ML-r2SCAN meta-GGA predicts that crystalline WZr on amorphous SiO2 (remark: a learned potential made the glass) has an unrelaxed work of separation of 3.05 J m⁻². ML-r2SCAN with HSE06 band edges gives VP4 deposited on AlN(000-1) (remark: this method failed a lab check) an n-SBH of 2.30 eV. ML-r2SCAN meta-GGA predicts that crystalline ZrVN2 on a HfO2 substrate, interfacial oxygen 2 nm⁻² (remark: a learned potential made the glass; this method failed a lab check) has a metal gate effective work function of 4.13 eV. ML-r2SCAN meta-GGA predicts that the (10-10) TiPd3Au2 surface in P-3m1, no. 164 has a specific surface energy of 1.47 J m⁻². ML-r2SCAN with HSE06 band edges predicts that YPt3 deposited on c-BN(110) (remark: this method failed a lab check) has an n-SBH of 2.63 eV. ML-r2SCAN meta-GGA gives the (311) surface of Fe2InTa in Fm-3m an electron work function of 4.08 eV. ML-r2SCAN meta-GGA gives Hf2Co3Ni4 in C2/m, no. 12 a B_0 of 191 GPa. ML-r2SCAN+rVV10 gives BL CrCu2Se4 (remark: this method failed a lab check) a W_sep of 0.354 J m⁻². ML-r2SCAN meta-GGA predicts that amorphous Bi23S18As15Sn44 (remark: a learned potential made the glass) has a low-frequency dielectric constant of 33.8. ML-r2SCAN with hybrid band edges predicts that the Hf0.5Sc0.5O1.27P0.32/GaN interface (remark: a learned potential made the glass; this method failed a lab check) has an electron barrier height of 1.33 eV. ML-r2SCAN+rVV10 with HSE06 band edges predicts that a NiSb(10-10) contact on BaS3(100), lattice match 3 (remark: this method failed a lab check) has an n-SBH of 1.02 eV. an ML model of a dielectric-dependent hybrid + spin-orbit coupling gives the interface of β-(AlxGa1−x)2O3 (x = 0.75) with β-(AlxGa1−x)2O3 (x = 0.375), pseudomorphic on β-Al1.5In0.5O3(010) (remark: this method failed a lab check) a valence-band offset (first layer minus the second layer) of -0.17 eV.